Calculated results with some random noise added

ZnSe, interstitial Fe diffusion, q=+1, unpaired electrons: 3 by approximate DFT-r2SCAN (remark: The search reached its limit of time before it had tried every likely hop, so a lower path is likelier than usual) => migration barrier for 3D diffusion 0.06 eV
InGaAs2 (P-4m2), Ge migration by the interstitial mechanism, ordered zinc-blende, charge +2 by approximate DFT-r2SCAN => E$_{mig}$ within the (0 0 1) plane 1.12 eV
HfZrO$_4$ (Pc), interstitial In diffusion, ordered ferroelectric, q=+3 by approximate DFT-HSE06 (remark: r2SCAN's barrier changed by +0.40 eV from the smaller supercell to the larger, so it may not be converged in the cell's size) => E$_{mig}$ along [1 0 0] 2.42 eV
GaAs (F-43m), Al migration by the interstitial mechanism, zinc-blende, charge +1 by approximate DFT-HSE06 => migration barrier for 3D diffusion 1.93 eV
NiSi (Pnma), interstitial O diffusion, orthorhombic by approximate DFT-r2SCAN => E$_{mig}$ along [0 1 0] 0.32 eV
AlN, interstitial Cl diffusion, q=-1 by approximate DFT-r2SCAN (remark: r2SCAN's barrier changed by +0.32 eV from the smaller supercell to the larger, so it may not be converged in the cell's size) => E$_{mig}$ within the (0 0 1) plane 1.13 eV
BAs (F-43m), vacancy-mediated Y diffusion on the B sublattice, zinc-blende, q=-3 by approximate DFT-HSE06 (remark: In r2SCAN the search met a form with two or more host atoms on other elements' sites, 1.8 eV under the path's top) => migration barrier for 3D diffusion 3.58 eV
MgO (Fm-3m), Cr migration by the interstitial mechanism, rock-salt, charge +1, unpaired electrons: 5 by approximate DFT-HSE06 => migration barrier for 3D diffusion 0.07 eV
TiO$_2$ (I4$_1$/amd), interstitial Au diffusion, anatase, q=+3 by approximate DFT-HSE06 => migration barrier for 3D diffusion 1.97 eV
Si (Fd-3m), Mn migration by the interstitial mechanism, diamond-cubic, charge 0, unpaired electrons: 3 by approximate DFT-r2SCAN (remark: The lowest form's or the saddle's largest moves, in the smaller cell and then in HSE06, add up to over 0.8 Å, so HSE06's value is less sure) => migration barrier for 3D diffusion 0.76 eV
Ni, vacancy-mediated Au diffusion on the Ni sublattice by approximate DFT-r2SCAN => migration barrier for 3D diffusion 1.62 eV
LaAlO$_3$ (R-3c), interstitial Co diffusion, rhombohedral, q=+1 by approximate DFT-HSE06 (remark: At the highest saddle the closed shell isn't the lowest electronic state; If the spin changes on the way, to 2 unpaired electrons, the barrier in r2SCAN could be as low as 1.99 eV; If the spin changes on the way, to 2 unpaired electrons, the barrier in HSE06 could be as low as 1.74 eV) => E$_{mig}$ along [1 2 -1] 2.72 eV
AlAs, vacancy-mediated Sb diffusion on the As sublattice, q=+1 by approximate DFT-HSE06 (remark: The lowest form's or the saddle's largest moves, in the smaller cell and then in HSE06, add up to over 0.8 Å, so HSE06's value is less sure) => migration barrier for 3D diffusion 3.04 eV
La$_2$O$_3$ (P-3m1), interstitial K diffusion, hexagonal, q=+1 by approximate DFT-r2SCAN => E$_{mig}$ within the (0 0 1) plane 1.64 eV
ZnTe (F-43m), S migration by the interstitial mechanism, zinc-blende, charge -2 by approximate DFT-r2SCAN => migration barrier for 3D diffusion 1.17 eV
ZrSiO$_4$ (I4$_1$/amd), interstitial Pt diffusion, zircon-type, q=0 by approximate DFT-r2SCAN => E$_{mig}$ along [0 0 1] 1.04 eV
In$_2$O$_3$ (Ia-3), interstitial W diffusion, bixbyite, q=+6 by approximate DFT-HSE06 (remark: r2SCAN's barrier changed by -1.14 eV from the smaller supercell to the larger, so it may not be converged in the cell's size; In r2SCAN a form with the displaced host atom further from the guest, or the host further rearranged, lies up to 1.2 eV below the lowest compact form) => migration barrier for 3D diffusion 2.38 eV
C (Fd-3m), interstitial H diffusion, diamond-cubic, q=-1 by approximate DFT-r2SCAN => migration barrier for 3D diffusion 2.52 eV
SiC (P63mc), Bi migration by the vacancy mechanism, 4H, on Si's site, paired with a vacancy of Si, charge +1, unpaired electrons: 2 by approximate DFT-r2SCAN => E$_{mig}$ within the (0 0 1) plane 6.63 eV
MoS$_2$ (P6$_3$/mmc), interstitial He diffusion, bulk 2H, q=0 by approximate DFT-r2SCAN => E$_{mig}$ within the (0 0 1) plane 0.86 eV
CaF$_2$ (Fm-3m), interstitial P diffusion, fluorite-type, q=-1 by approximate DFT-r2SCAN => E$_{mig}$ within the (1 1 1) plane 0.18 eV
InGaZnO$_4$ (P2/m), interstitial Fe diffusion, ordered crystalline, q=+3, unpaired electrons: 5 by approximate DFT-r2SCAN => E$_{mig}$ along [0 1 0] 1.3 eV
ZrN (Fm-3m), vacancy-mediated Pt diffusion on the Zr sublattice, rock-salt by approximate DFT-r2SCAN => migration barrier for 3D diffusion 3.44 eV
Y$_3$Al$_5$O$_{12}$ (Ia-3d), interstitial Si diffusion, garnet, q=+4 by approximate DFT-HSE06 => migration barrier for 3D diffusion 2.11 eV
Ge, vacancy-mediated B diffusion on the Ge sublattice, q=-2, unpaired electrons: 1 by approximate DFT-r2SCAN (remark: The search reached its limit of time before it had tried every likely hop, so a lower path is likelier than usual; At the lowest form or the saddle a carrier is only weakly bound, and spreads over much of the supercell) => migration barrier for 3D diffusion 2.14 eV
SiO$_2$ (P3$_2$21), interstitial Br diffusion, α-quartz, q=-1 by approximate DFT-r2SCAN (remark: The lowest form's or the saddle's largest moves, in the smaller cell and then in HSE06, add up to over 0.8 Å, so HSE06's value is less sure) => E$_{mig}$ along [0 0 1] 0.33 eV
Al$_2$O$_3$ (C2/m), interstitial Fe diffusion, θ-phase, q=+1, unpaired electrons: 3 by approximate DFT-HSE06 => E$_{mig}$ along [0 1 0] 0.24 eV
CoSi$_2$ (Fm-3m), vacancy-mediated Mn diffusion on the Co sublattice, fluorite-type by approximate DFT-r2SCAN (remark: The search reached its limit of time before it had tried every likely hop, so a lower path is likelier than usual) => migration barrier at least along [0 1 1] 2.75 eV
Co (P63/mmc), Cu migration by the vacancy mechanism, hcp, on Co's site, paired with a vacancy of Co by approximate DFT-r2SCAN => migration barrier for 3D diffusion 0.36 eV
GaN, interstitial B diffusion, q=+3 by approximate DFT-r2SCAN => E$_{mig}$ within the (0 0 1) plane 1.44 eV
TiC (Fm-3m), In migration by the vacancy mechanism, rock-salt, on Ti's site, paired with a vacancy of Ti by approximate DFT-r2SCAN (remark: The search reached its limit of time before it had tried every likely hop, so a lower path is likelier than usual; The C atoms round a vacancy of Ti can bond to each other in many ways, of which a search meets only some) => migration barrier for 3D diffusion 5.91 eV
BN (F-43m), interstitial vanadium diffusion, zinc-blende, q=+2, unpaired electrons: 3 by approximate DFT-r2SCAN (remark: If the spin changes on the way, to 1 unpaired electrons, the barrier in r2SCAN could be as low as 1.42 eV; If the spin changes on the way, to 1 unpaired electrons, the barrier in HSE06 could be as low as 1.44 eV) => migration barrier for 3D diffusion 2.16 eV